Neural-network predictions for real and hypothetical materials (not first-principles results).

According to ML-r2SCAN meta-GGA, monoclinic W₂MnAsO₈ in #15 (at 300 K) has a percentage share of four-phonon interactions in the scattering of heat-conducting phonons of 6.

At the ML-r2SCAN meta-GGA level, monoclinic InSe₂ in #15 (at 300 K) shows a percentage share of four-phonon interactions in the scattering of heat-conducting phonons of 12.

At the ML-r2SCAN meta-GGA level, monoclinic CrGd₂O₆ in #13 (at 300 K) shows a percentage share of four-phonon interactions in the scattering of heat-conducting phonons of 10.

At the ML-r2SCAN+rVV10 level, tetragonal Al₂Te₃ in #115 (at 300 K) shows a percentage share of four-phonon interactions in the scattering of heat-conducting phonons of 12.

At the ML-r2SCAN meta-GGA level, monoclinic AlHo₃Se₃S₃ in #15 (at 300 K) shows a percentage share of four-phonon interactions in the scattering of heat-conducting phonons of 8.

According to ML-r2SCAN+rVV10, monoclinic AuAgCaGeSe₄ in #5 (at 300 K) has a percentage share of four-phonon interactions in the scattering of heat-conducting phonons of 22.

At the ML-r2SCAN+rVV10 level, hexagonal LuRbS₂ in #194 (at 300 K) shows a percentage share of four-phonon interactions in the scattering of heat-conducting phonons of 9.

According to ML-r2SCAN meta-GGA, Fr2In2As2O in C2/m (at 300 K) has a percentage share of four-phonon interactions in the scattering of heat-conducting phonons of 13.

At the ML-r2SCAN+rVV10 level, orthorhombic SnMg₃O in #74 (at 300 K) shows a percentage share of four-phonon interactions in the scattering of heat-conducting phonons of 12.

At the ML-r2SCAN meta-GGA level, HoWN3 in R32 (at 300 K) shows a percentage share of four-phonon interactions in the scattering of heat-conducting phonons of 5.1.

According to ML-r2SCAN meta-GGA, NdBO3 in Pnma (at 300 K) has a percentage share of four-phonon interactions in the scattering of heat-conducting phonons of 7.

At the ML-r2SCAN meta-GGA level, RbPdF4 in C2/m (at 300 K) shows a percentage share of four-phonon interactions in the scattering of heat-conducting phonons of 23.

According to ML-r2SCAN meta-GGA, orthorhombic ZnBe₂Ge₄O₁₁ in #71 (at 300 K) has a percentage share of four-phonon interactions in the scattering of heat-conducting phonons of 4.1.

According to ML-r2SCAN meta-GGA, SrZrTi2O7 in Cm (at 300 K) has a percentage share of four-phonon interactions in the scattering of heat-conducting phonons of 15.

At the ML-r2SCAN meta-GGA level, orthorhombic Y₂Ge₂O₇ in #19 (at 300 K) shows a percentage share of four-phonon interactions in the scattering of heat-conducting phonons of 7.

According to ML-r2SCAN+rVV10, Ga4Sb3P in P-43m (at 300 K) has a percentage share of four-phonon interactions in the scattering of heat-conducting phonons of 14.

At the ML-r2SCAN meta-GGA level, monoclinic Ru₂Ag₃NaO₆ in #12 (at 300 K) shows a percentage share of four-phonon interactions in the scattering of heat-conducting phonons of 15.

At the ML-r2SCAN+rVV10 level, C14H16S4 in P-1 (at 300 K) shows a percentage share of four-phonon interactions in the scattering of heat-conducting phonons of 17.

According to ML-r2SCAN+U, monoclinic TaFeCoO₆ in #15 (at 300 K) has a percentage share of four-phonon interactions in the scattering of heat-conducting phonons of 4.5.

At the ML-r2SCAN meta-GGA level, tetragonal Ca₂MgF₆ in #139 (at 300 K) shows a percentage share of four-phonon interactions in the scattering of heat-conducting phonons of 18.

According to ML-r2SCAN meta-GGA, antifluorite K₂Te (at 300 K) has a percentage share of four-phonon interactions in the scattering of heat-conducting phonons of 13.

At the ML-r2SCAN+U level, rhombohedral InTlAl₄Mn₂O₁₂ in #160 (at 300 K) shows a percentage share of four-phonon interactions in the scattering of heat-conducting phonons of 6.

At the ML-r2SCAN meta-GGA level, orthorhombic TcZnN₃ in #26 (at 300 K) shows a percentage share of four-phonon interactions in the scattering of heat-conducting phonons of 9.

At the ML-r2SCAN meta-GGA level, SrO2 in C2/c (at 300 K) shows a percentage share of four-phonon interactions in the scattering of heat-conducting phonons of 13.